Surrogate-model predictions

We ran ML-predicted hybrid DFT (HSE06) on Cu on Hf's site next to Mg on Hf's site in HfSiO4 (space group I41/amd) (remark: shallow levels aren't counted) and found that its transition level above valence band (-4/-5) is 4.21 eV.